Estimated by a model fitted to DFT

Pna2_1 ZnGeN2 (010)/P6_3mc AlN (10-10) stack; ML-estimated r2SCAN+rVV10; work of separation: 2.25 J/m²
Im-3m V (111)/I4_1md TaP (103) stack; ML-estimated r2SCAN+rVV10; work of separation: 3.99 J/m²
Fd-3m MgCu2 (111)/F-43m GaSb (111)A stack; ML-estimated r2SCAN+rVV10 (remark: this method failed a lab check: work of separation); work of separation: 1.74 J/m²
P4/nmm LaSF (001)/Cmcm InI (111) stack; ML-estimated r2SCAN+rVV10; work of separation: 0.45 J/m²
P6_3/mmc SrCuAs (10-10)/Im-3 IrAs3 (100) stack; ML-estimated r2SCAN+rVV10; work of separation: 1.29 J/m²
P4/mmm TiAlN2 (001) [rock salt (100)]/Cmcm Sr3Sn2O7 (100) stack; ML-estimated r2SCAN+rVV10 (remark: this method failed a lab check: work of separation); work of separation: 1.9 J/m²
P4/nmm BiOCl (001)/Fddd RuAl2 (001) stack; ML-estimated r2SCAN+rVV10; work of separation: 0.44 J/m²
I4/mcm Zr2Si(001) on Fm-3m ThGe(100); ML-estimated r2SCAN+rVV10; work of separation: 2.95 J/m²
Ir (001) in contact with B-terminated ReB2 (0001) (rhenium diboride structure); ML-estimated r2SCAN+rVV10 (remark: this method has passed no lab check, and failed one on pairs that react); work of separation: 4.45 J/m²
P6222 NbGe2(0001) on P3121 GaAsO4(0001); ML-estimated r2SCAN+rVV10 (remark: this method failed a lab check: work of separation); work of separation: 2.11 J/m²
P6/mmm YSi2 (10-10)/Cmcm YSi (001) stack; ML-estimated r2SCAN+rVV10; work of separation: 1.84 J/m²
I-42m Zr3GeO8 (001)/Pnma NdBO3 (101) stack; ML-estimated r2SCAN+rVV10; work of separation: 1.48 J/m²
Pnma PtSi(011) on C2/c SrGeO3(11-1); ML-estimated r2SCAN+rVV10 (remark: this method failed a lab check: work of separation); work of separation: 0.84 J/m²
P6/mmm YCo5 (10-10)/P-3m1 MgCl2 (0001) stack; ML-estimated r2SCAN+rVV10 (remark: this method failed a lab check: work of separation); work of separation: 0.39 J/m²
P6_3/mmc PtSn (10-11)/Pm-3m YZn (100) stack; ML-estimated r2SCAN+rVV10; work of separation: 3.67 J/m²
Pnma SrCaSi(100) on R-3m RbLaSe2(10-14); ML-estimated r2SCAN+rVV10; work of separation: 0.79 J/m²